Estimates, from a fitted model

Columns: ML-estimated band gap [eV]; ML-estimated shear modulus G [GPa]
MgSb = 0.73 23
Ba6Mn2Nb3Al3O22 = 2.44 63
Al0.95Ga0.05As0.23Sb0.77 = 1.50 33
AgCuPrS3 = 1.73 27
Rb0.02K3.98Hf3Se14 = 1.96 13
CaCuSO = 1.59 29
In0.53Ga0.37Al0.08Fe0.02As = 0.89 33
TiAgS0.1Se1.9 = 0.50 24
WS1.5Se0.5 = 1.95 42
LiTiAg3S4 (P-43m, no. 215) = 2.08 13
SnSb1.83Bi0.17Te4 = 0.32 18
H2O2IF3 = 4.71 9
Ca0.9Nb0.1C2 = 2.36 22
K3RbTe2 = 2.64 6.3
Dy1.6Yb0.4SO2 (P-3m1) = 3.57 66
Ta2Ni2.7Cu0.3O8 = 2.97 80
ErLi0.95Ag0.05O2 = 5.26 58
Li2S0.25Se0.75O4 = 5.72 25
Sr3B2N4 (P2_12_12_1, no. 19) = 3.43 31
H2PbGa2Se2N2Cl2 = 2.56 14
BaSr0.16Ca1.84Sb2 = 1.54 19
Eu0.31Ga1.69O3 = 3.60 67
P2O4.25N0.75 = 6.92 25
BaAsS = 1.48 21
Al3BaInTe7 = 1.80 15
Sr3GaO3 = 2.05 43
Ba2LuNbO6 = 3.80 90
Pd0.01Pb0.99I2 = 2.41 6.9
Rb0.06Cs0.94TaSe6 = 1.50 9
Br5.9F0.1Mn4Se = 3.98 11
Ag2Hg2PO5 = 2.57 18
LuHO2 = 5.73 55